Estimates, from a fitted model

For each compound: ML-estimated C11 [GPa]; ML-estimated shear modulus [GPa]; ML-estimated formation energy [eV/at.]
CuClF: 61 15.3 -1.25
Dy2Si2S7: 80 25.1 -1.53
PbMg0.32Nb0.68O3: 150 54 -2.29
Cu2RbHF4: 45 11.7 -1.85
ordered Rb1.5Cs0.5WO4: 44 10.3 -2.34
AgLa4Rb9Cs2Cl24: 34 7.5 -2.36
CdCsH3: 33 10.9 -0.15
NbC0.6748In0.2892: 380 119 -0.60
W2Ta: 410 115 -0.05
cubic ZrZnF6: 150 32.7 -3.51
InSe3: 43 11.4 -0.41
IrFeCr: 340 126 -0.12
Fe0.05Ni0.95: 260 84 -0.03
PrAgCs2Cl6 (Fm-3m, cubic): 45 10.1 -2.18
Hg2HoO2C: 130 25.6 -1.44
NiAl4Sc2Ge2: 180 52 -0.69